Approximate values: calculated results with some random noise added.

Entry for vacancy-mediated gallium diffusion on the silicon sublattice in 4H-silicon carbide (q=-2, unpaired electrons: 3) (remark: The lowest form has the vacancy as far from the guest as the definition allows, so they may repel, and be kept together only by the definition; At the lowest form or the saddle a carrier is only weakly bound, and spreads over much of the supercell; If the spin changes on the way, to 1 unpaired electrons, the barrier in r2SCAN could be as low as 3.64 eV; If the spin changes on the way, to 1 unpaired electrons, the barrier in HSE06 could be as low as 3.52 eV): approximate HSE energy of the highest-lying transition state in which the impurity atom moves = 3.64 eV.
For a system consisting of Ga migration by the vacancy mechanism in SiC (P63mc, 4H, on Si's site, paired with a vacancy of Si, charge -1, unpaired electrons: 2), the approximate HSE energy of the highest-lying transition state in which the impurity atom moves is 4.6 eV.
Note on In migration by the vacancy mechanism in TiO2 (P42/mnm, rutile, on Ti's site, paired with a vacancy of Ti, charge -5) (remark: The guest and the vacancy have formal charges of one sign, so they may repel, and be kept together only by the definition): energy of the highest-lying transition state in which the impurity atom moves with approximate HSE is about 1.54 eV.
The entry for Fe migration by the vacancy mechanism in BAs (F-43m, zinc-blende, on B's site, paired with a vacancy of B, charge -3, unpaired electrons: 1) (remark: If the spin changes on the way, to 3 unpaired electrons, the barrier in r2SCAN could be as low as 2.51 eV; In HSE06 the form with 3 unpaired electrons is 0.38 eV lower, and its own barrier is 2.86 eV; In r2SCAN, in the smaller cell, this record's own spin lies at only 2.30 eV at the highest saddle of the path with 3 unpaired electrons) records the approximate r²SCAN energy of the highest-lying transition state in which the impurity atom moves as 1.16 eV.
Note that the approximate HSE energy of the highest-lying transition state in which the impurity atom moves for Zn migration by the vacancy mechanism in In2O3 (Ia-3, bixbyite, on In's site, paired with a vacancy of In, charge -4) (remark: The guest and the vacancy have formal charges of one sign, so they may repel, and be kept together only by the definition) is 1.65 eV.
For a system consisting of vacancy-mediated carbon diffusion on the oxygen sublattice in polar orthorhombic hafnium dioxide (q=0), the approximate r²SCAN energy of the highest-lying transition state in which the impurity atom moves is about 1.21 eV.
Estimated energy of the highest-lying transition state in which the impurity atom moves for vacancy-mediated molybdenum diffusion on the cobalt sublattice in hcp cobalt (approximate r²SCAN): about 0.51 eV.
Density functional theory with approximate HSE puts the energy of the highest-lying transition state in which the impurity atom moves for F migration by the vacancy mechanism in Sc2O3 (Ia-3, bixbyite, on O's site, paired with a vacancy of O, charge +1) (remark: At the highest saddle the closed shell isn't the lowest electronic state) at about 2.36 eV.
For N migration by the vacancy mechanism in InP (F-43m, zinc-blende, on P's site, paired with a vacancy of P, charge -1), approximate r²SCAN gives the energy of the highest-lying transition state in which the impurity atom moves as 2.2 eV.
Going by approximate HSE, the energy of the highest-lying transition state in which the impurity atom moves for Ge migration by the vacancy mechanism in AlAs (F-43m, zinc-blende, on Al's site, paired with a vacancy of Al, charge -2) should be 2.00 eV.
